Task: estimate the ML-DFT-HSE06 result for the (1 1 0) facet of zinc hafnium selenide (Zn$_2$HfSe$_4$) [I$\bar{4}$] (from the bulk band edges).
Answer: electron affinity 3.97 eV

Task: estimate the ML-r2SCAN+rVV10 result for the (010) surface of Mg2CdSe3 [Cmc21] (from the bulk band edges).
Answer: electron affinity 4.01 eV

Q: What does ML-DFT-HSE06 give for the MnHPO$_3$ (0 0 1) surface [P2$_1$/c] (from the bulk band edges)?
A: The electron affinity is 1.49 eV.

Q: What does ML-DFT-r2SCAN give for the FeSb$_2$O$_3$Br$_2$ (0 1 0) surface [Cm] (from the bulk band edges)?
A: The electron affinity is 3.65 eV.

Task: estimate the ML-DFT-r2SCAN result for the Ge$_2$PtPbS$_2$ (01$\bar{1}$8) surface [R3m] (from the bulk band edges).
Answer: electron affinity 4.13 eV

Q: What does ML-r2SCAN+rVV10 give for the (0 1 1) facet of cesium indium sulfide (Cs$_4$In$_2$S$_5$) [P$\bar{1}$] (from the bulk band edges)?
A: The electron affinity is 1.57 eV.

Task: estimate the ML-DFT-HSE06 result for the (10$\bar{1}$0) facet of gallium telluride (Ga$_2$Te$_3$) [P6$_1$] (from the bulk band edges).
Answer: electron affinity 3.92 eV

Task: estimate the ML-DFT-r2SCAN result for the Fr$_3$Sb$_2$(NO$_3$)$_3$Br$_6$ (1 1 $\bar{1}$) surface [C2/m] (from the bulk band edges).
Answer: electron affinity 3.38 eV